Estimated by a model fitted to DFT

- Pm-3m LuPd(100)/Fm-3m NbN(100) junction: ML-estimated r²SCAN+rVV10 work of separation 2.69 J/m²
- Pnma IrGe(011) on P63/mmc YCuO2(10-10): ML-estimated r²SCAN+rVV10 (remark: this method failed a lab check: work of separation) work of separation 1.23 J/m²
- I4/mmm TiGa3(001)/P21/m PbTi3O7(100) junction: ML-estimated r²SCAN+rVV10 (remark: this method failed a lab check: work of separation) work of separation 1.51 J/m²
- R-3m KErS2(0001) on F-43m ZnSe(110): ML-estimated r²SCAN+rVV10 work of separation 0.23 J/m²
- P4/mmm FePt(100)/Fm-3m BaSe(100) junction: ML-estimated r²SCAN+rVV10 (remark: this method failed a lab check: work of separation) work of separation 1.16 J/m²
- Cmcm DyCl3(021) on Fm-3m Cs2SnCl6(110): ML-estimated r²SCAN+rVV10 work of separation 0.17 J/m²
- Pnnm Pd2B(101)/Pm-3m LiTl(100) junction: ML-estimated r²SCAN+rVV10 work of separation 2.26 J/m²
- P6/mmm HfB2(10-11) on Fd-3m LaNi2(111): ML-estimated r²SCAN+rVV10 work of separation 3.03 J/m²
- Pm-3m BaNbO3(111)/Fm-3m NiSi2(111) junction: ML-estimated r²SCAN+rVV10 work of separation 2.7 J/m²
- Pm-3m ErMg(110)/P2/c ScNbO4(110) junction: ML-estimated r²SCAN+rVV10 (remark: this method failed a lab check: work of separation) work of separation 2.18 J/m²
- P6/mmm ScB2(10-11)/Pm-3m LaAlO3(110) junction: ML-estimated r²SCAN+rVV10 (remark: this method failed a lab check: work of separation) work of separation 1.99 J/m²
- Im-3m Na(110)/Ibam Ba2ZnAs2(010) junction: ML-estimated r²SCAN+rVV10 (remark: this method failed a lab check: work of separation) work of separation 0.35 J/m²
- Fm-3m Cu(100) on I-4 ZnAl2Se4(100): ML-estimated r²SCAN+rVV10 (remark: this method failed a lab check: work of separation) work of separation 0.82 J/m²
- P63/mmc AlTi4N3(0001)/Cmcm Pd3Te2(010) junction: ML-estimated r²SCAN+rVV10 work of separation 3.74 J/m²
- Pm-3m CoGa(110)/Fmmm Cs2P3(001) junction: ML-estimated r²SCAN+rVV10 (remark: this method failed a lab check: work of separation) work of separation 0.41 J/m²
- P4/mbm Hf3Si2(100)/R-3 Mo3Te4(01-12) junction: ML-estimated r²SCAN+rVV10 work of separation 1.59 J/m²